Machine-learning estimates, not calculations

compound; case; method; binding energy (Fermi level at mid-gap) [eV]
monoclinic HfO2; Na interstitial beside a Ti atom occupying a Hf site; ML-estimated HSE06; 0.38